Estimated by a model fitted to DFT

At the ML-estimated hybrid DFT (HSE06) level, F on O's site next to interstitial Cl in wurtzite BeO (P63mc) (remark: shallow levels aren't counted) shows a (+/0) donor level above the valence band of 4.32 eV. At the ML-predicted hybrid DFT (HSE06) level, a Si substitutional on As neighboring an Y substitutional on Ga (Si_As–Y_Ga) in gallium(III) arsenide (remark: shallow levels aren't counted) shows a (0/−) acceptor level above the valence band of 0.24 eV. According to estimated hybrid DFT (HSE06), a C substitutional on O neighboring a Sr substitutional on La (C_O–Sr_La) in hexagonal lanthanum(III) oxide (remark: shallow levels aren't counted) has a (3+/+) transition level above the valence band of 3.05 eV. According to ML-hybrid DFT (HSE06), an Al substitutional on In neighboring a Ca substitutional on In (Al_In–Ca_In) in bixbyite indium sesquioxide (Ia-3) (remark: shallow levels aren't counted) has a (+/0) donor level above the valence band of 0.5 eV. According to estimated hybrid DFT (HSE06), a Pt substitutional on C neighboring a Si monovacancy (Pt_C–V_Si) in 3C-carborundum (remark: shallow levels aren't counted) has a (+/0) donor level above the valence band of 1.06 eV. At the surrogate hybrid DFT (HSE06) level, a Mg substitutional on Si neighboring an interstitial vanadium atom in alpha-quartz silicon dioxide (P3221) (remark: shallow levels aren't counted) shows a (2+/+) double donor level above the valence band of 0.7 eV. According to ML-hybrid DFT (HSE06), a Ba substitutional on W neighboring a Na substitutional on W (Ba_W–Na_W) in 2H-tungsten(IV) selenide (remark: shallow levels aren't counted) has a (2−/3−) triple acceptor level above the valence band of 1.28 eV. According to ML-hybrid DFT (HSE06), a substitutional Ag dopant neighboring a substitutional As dopant (Ag_Si–As_Si) in elemental silicon (remark: shallow levels aren't counted) has a (+/0) donor level above the valence band of 0.32 eV.